Machine-learning estimates, not calculations

Within surrogate r²SCAN+rVV10, Ti(0001) on WO3(−101) (monoclinic tungsten trioxide structure) (remark: this method failed a lab check: a work of adhesion's change between two substrates) is found to have an interface separation energy of 2.57 J/m².
Within surrogate r²SCAN+rVV10, Fm-3m ThO2(111) on P42/mmc PtS(100) is found to have a work of separation per unit area of 1.15 J/m².
V<sub>3</sub>Ge(111) (Pm-3n) on a CsCuO(110) (Cmcm) substrate was studied in surrogate r²SCAN+rVV10 (remark: this method failed a lab check: work of separation), where its work of separation per unit area equals 0.62 J/m².
Within surrogate r²SCAN+rVV10, the V-terminated V<sub>3</sub>Si(001)–Cd(0001) interface (remark: this method has passed no lab check, and failed one on pairs that react) is found to have an interface separation energy of 2.25 J/m².